{"compound": "Th2CrBi3", "space_group": "P63/mmc", "system": "Cr and Bi on each other's sites, charge: 0", "method": "ML-r²SCAN", "defect formation energy E_form of a closely spaced antisite pair [eV]": 2.21}
{"compound": "HfZr7N7", "space_group": "No. 164", "method": "ML-r²SCAN", "plasma frequency ω_p [eV]": 5.33}
{"compound": "monolayer PtTe2/Td-WTe2", "method": "ML-r2SCAN+rVV10", "energy per unit area to separate the interface into unrelaxed slabs [J/m^2]": 0.27}
{"compound": "LiBe2GaO4", "space_group": "No. 121", "method": "ML-r²SCAN", "isotopically pure average lattice thermal conductivity at 300 K (r2SCAN, BTE) [W/m-K]": 47}
{"compound": "ZrPtF6", "space_group": "No. 166", "method": "ML-HSE", "electronic part of the relative permittivity (ε_el)": 2.38}
{"compound": "GeW2O7", "space_group": "No. 13", "method": "ML-r2SCAN+U", "estimated energy band gap [eV]": 1.44}
{"compound": "Zr5Ge4(11-22) surface", "space_group": "No. 193", "method": "ML-r²SCAN", "WF [eV]": 3.84}
{"compound": "Li2W3O9(TeO3)", "space_group": "No. 14", "method": "ML-r²SCAN", "conduction-band effective mass [m_e]": 3.8}
{"compound": "a-S55Ge17Ga15Si13", "method": "an ML model of a learned potential", "mass density [g/cm^3]": 2.85}
{"compound": "Ba8RhIn2", "space_group": "No. 12", "method": "ML-r²SCAN", "incompressibility [GPa]": 14.5}
{"compound": "Ga2AsP (001) with an YCu5 overlayer", "method": "ML-r²SCAN", "specific interfacial energy [J/m^2]": 0.11}
{"compound": "a-As51S45Sb4", "method": "ML-r2SCAN+D3", "remark": "a learned potential made the glass", "formation energy [eV atom⁻¹]": -0.02}
{"compound": "ZnSe (110) with a SrGe overlayer", "method": "ML-r2SCAN with HSE06 band edges", "remark": "this method failed a lab check", "electron injection barrier [eV]": 0.35}
{"compound": "a-HfO2-Ta2O5-SiO2 (molar ratio 65.1:14.3:20.6)", "method": "ML-r2SCAN with HSE06's shift", "remark": "a learned potential made the glass; this method failed a lab check", "estimated E_g (Tauc) [eV]": 5.07}
{"compound": "Ba(IO3)2", "space_group": "Fdd2", "method": "ML-r²SCAN", "remark": "without LO-TO splitting", "highest optical phonon frequency at Γ [cm⁻¹]": 810}
{"compound": "O-terminated diamond (100) with a La4Rh3 overlayer", "method": "ML-r2SCAN with HSE06 band edges", "remark": "this method failed a lab check", "electron injection barrier [eV]": 3.93}